Q: What does ML-r²SCAN give for the (010) facet of Sr2RhIr (#38)?
A: The work function is 2.4 eV.

Q: What does ML-r²SCAN give for Tb2YGe2 (#127)?
A: The bulk modulus is 78 GPa.

Q: What does ML-r²SCAN give for the (001) facet of Hf2FeGe2 (#12)?
A: The work function is 4.1 eV.

Q: What does ML-r²SCAN give for La8In4Pd3Pt3Au4 (#31)?
A: The bulk modulus is 82 GPa.

Task: estimate the ML-r²SCAN result for Na2IrB (Immm).
Answer: shear modulus 19 GPa

Task: estimate the ML-r²SCAN result for amorphous Si97Ta3 oxide (remark: a learned potential made the glass).
Answer: formation energy -2.9 eV/atom

Task: estimate the ML-r2SCAN+rVV10 with HSE06 band edges result for Al(001) bonded to LiYF4(101).
Answer: electron barrier 3.4 eV

Task: estimate the ML-r²SCAN result for Ag5ZnGe (#123).
Answer: estimated band gap 0.0 eV

Q: What does ML-r²SCAN give for K2BaPa2O7 (#139)?
A: The estimated band gap is 3.5 eV.

Q: What does ML-DD-RSH-CAM give for a Mg_Y center in BaY2Si2O7F2 (#2) (remark: further charges may be stable)?
A: The transition level above valence band (0/-1) is 2.5 eV.

Q: What does ML-r²SCAN give for Mn6Pt16P7 (#225)?
A: The shear modulus is 57 GPa.

Q: What does ML-r2SCAN+rVV10 give for rhombohedral KHoS2(10-14)/orthorhombic LaYO3(001), fit 2 (remark: this method failed a lab check)?
A: The work of separation is 1.0 J/m².